These calculated values have been blurred a little, so none is exact.

System: a Ge–Si defect pair (Ge_Zr–Si_Zr) in baddeleyite (zirconia); functional: approximate DFT-HSE06; binding energy of the complex for Fermi level at the host's own trapped hole's level (isolated defects minus complex): about 0.20 eV.
In the approximate DFT-r2SCAN description of a vacancy of W next to a vacancy of W in 2H-WSe2 (P63/mmc), the binding energy of the complex for V_W[1-] + V_W[1-] → (V_W–V_W)[2-] (isolated defects minus complex) is about 1.7 eV.
Density functional theory with approximate PBE0 puts the binding energy of the complex for Hf_In[1+] + Hf_In[1+] → (Hf_In–Hf_In)[2+] (isolated defects minus complex) for Hf on In's site next to Hf on In's site in bixbyite In2O3 (Ia-3) at about -0.1 eV.
Our approximate DFT-r2SCAN estimate of the binding energy of the complex for Be_B[1-] + Mg_B[1+] → (Be_B–Mg_B)[0] (isolated defects minus complex) for Be on B's site next to Mg on B's site in BN (F-43m) is 0.82 eV.
If you need the binding energy of the complex for Fermi level in the middle of the gap (isolated defects minus complex) for a F–W defect pair (F_O–W_In) in monoclinic IGZO (P2/m, monoclinic, long-range-ordered alloy) (remark: F_O–W_In(+4) may not be converged; W_In(+3) may not be converged), approximate DFT-HSE06 gives about -1.07 eV.
Our approximate DFT-r2SCAN estimate of the binding energy of the complex for Ta_Hf[1+] + Y_Hf[0] → (Ta_Hf–Y_Hf)[1+] (isolated defects minus complex) for a Ta–Y defect pair (Ta_Hf–Y_Hf) in monoclinic HZO (Pc, monoclinic, long-range-ordered alloy) is about 0.2 eV.
We consider a S–Si defect pair (S_C–Si_C) in cubic carbon (Fd-3m, cubic), for which the approximate DFT-r2SCAN binding energy of the complex for S_C[0] + Si_C[0] → (S_C–Si_C)[0] (isolated defects minus complex) is about -0.33 eV.
As for an As–As defect pair (As_B–As_B) in cubic boron arsenide, the binding energy of the complex for As_B[0] + As_B[0] → (As_B–As_B)[0] (isolated defects minus complex) with approximate DFT-r2SCAN comes out at 0.3 eV.
With exchange and correlation described by approximate PBE0, the binding energy of the complex for O_i[2-] + O_i[0] → (O_i–O_i)[2-] (isolated defects minus complex) for an O–O defect pair (O_i–O_i) in o-hafnium oxide (Pca21, orthorhombic) is about 0.31 eV.
For a B–Ga defect pair (B_Mg–Ga_Mg) in rock salt magnesium oxide (remark: B_Mg–Ga_Mg(-3) has rearranged away from the named sites; the host may rearrange around B_Mg–Ga_Mg(-3); some electrons of B_Mg–Ga_Mg(-3) may be the host's own; some electrons of B_Mg(-2) may be the host's own), the binding energy of the complex for B_Mg[2-] + Ga_Mg[1-] → (B_Mg–Ga_Mg)[3-] (isolated defects minus complex) expected from approximate PBE0 is 1.5 eV.
For the binding energy of the complex for Si_Hf[0] + O_i[2+] → (Si_Hf–O_i)[2+] (isolated defects minus complex) of a Si–O defect pair (Si_Hf–O_i) in monoclinic hafnium oxide, approximate DFT-HSE06 yields about 1.0 eV.
Turning to N on O's site next to a vacancy of Al in θ-Al2O3 (C2/m) (remark: N_O–v_Al(+4) may not be converged; N_O–v_Al can rearrange into a lower defect; the host may rearrange around v_Al(+1)), the approximate DFT-HSE06 binding energy of the complex for N_O[3+] + V_Al[1+] → (N_O–V_Al)[4+] (isolated defects minus complex) amounts to about 6.57 eV.
For a W–Y defect pair (W_Hf–Y_Zr) in monoclinic HZO (Pc, monoclinic, long-range-ordered alloy), the binding energy of the complex for W_Hf[2+] + Y_Zr[1-] → (W_Hf–Y_Zr)[1+] (isolated defects minus complex) expected from approximate DFT-HSE06 is about 0.0 eV.
Note that the approximate DFT-HSE06 binding energy of the complex for V_O[1+] + V_O[2+] → (V_O–V_O)[3+] (isolated defects minus complex) for a vacancy–vacancy defect pair (V_O–V_O) in C-type scandium oxide is about 0.0 eV.
In the case of a La–Nb defect pair (La_Hf–Nb_Hf) in baddeleyite-type hafnium oxide, the binding energy of the complex for La_Hf[1-] + Nb_Hf[1+] → (La_Hf–Nb_Hf)[0] (isolated defects minus complex) from approximate DFT-r2SCAN is about 0.16 eV.
Property: binding energy of the complex for La_Al[0] + V_O[2+] → (La_Al–V_O)[2+] (isolated defects minus complex); system: a La–vacancy defect pair (La_Al–V_O) in alpha-alumina; approximate PBE0 value: about 2.38 eV.
What does approximate DFT-HSE06 give for the binding energy of the complex for Fermi level at the conduction band minimum (isolated defects minus complex) of a C–Cu defect pair (C_Si–Cu_i) in α-quartz silica (P3221, trigonal) (remark: C_Si–Cu_i(-3) can rearrange into a lower defect; the host may rearrange around C_Si–Cu_i(-3); some electrons of C_Si–Cu_i(-3) may be the host's own; C_Si–Cu_i(-3) may not be converged; C_Si–Cu_i can rearrange into a lower defect; some electrons of C_Si(-2) may be the host's own; the host may rearrange around C_Si(-2); the host may rearrange around Cu_i(-1))? 1.9 eV.
